1. Mg3TaAu4 (P4/mmm): ML-r2SCAN shear modulus 40.0 GPa
2. Mn2TlCuAg4Se8 (P4mm): ML-r²SCAN+rVV10 shear modulus 11.1 GPa
3. BeSiS3 (P3): ML-r²SCAN+rVV10 shear modulus 31.4 GPa
4. Mn2Pd (I4/mcm): ML-PBEsol shear modulus 77 GPa
5. Hf6Mn3Al24Fe27Ir13 (R3): ML-r2SCAN shear modulus 83 GPa
6. Mn3GeIr4Rh12 (R-3m): ML-r²SCAN+rVV10 shear modulus 140 GPa
7. Li2Y6InTe8S (Cmm2): ML-r²SCAN+rVV10 shear modulus 27.1 GPa
8. ScPb6As7 (R-3): ML-r2SCAN shear modulus 18.5 GPa